Surrogate-model predictions for real and hypothetical materials (not simulated directly):

ML-r²SCAN shifted to the HSE06 gap run on CaTiO3 in C2/c, No. 15 finished: refractive index n (λ = 589 nm) = 1.99
ML-r²SCAN+U shifted to the HSE06 gap run on Mg2Cr2O7 in Fdd2 finished: refractive index n (λ = 589 nm) = 2.29
ML-r²SCAN+rVV10 shifted to the HSE06 gap run on Si15H8F3NO2 in Cc finished: refractive index n (λ = 589 nm) = 2.53
ML-r²SCAN+rVV10 shifted to the HSE06 gap run on Mg2PBr in R-3m, No. 166 finished: refractive index n (λ = 589 nm) = 2.47